Estimated by a model fitted to DFT

Formula & Theory & Work of separation [J/m²] \\
\hline
P63/mmc Zr(0001) on Pm-3m LaSn3(111) & estimated r2SCAN+rVV10 & 2.58 \\